crystal; symmetry; case; method; result
Ba2YFeO6; Fm-3m; temp. 300 K; ML-r²SCAN+U; lattice thermal conductivity in 100 nm grains 5.2 W/(m K)
AlxGa1−xAs (x = 0.0625)–HgxZn1−xS (x = 0.3125) heterointerface grown on GaAs(110); -; -; ML-HSE06 with spin–orbit coupling; estimated second layer's gap 1.93 eV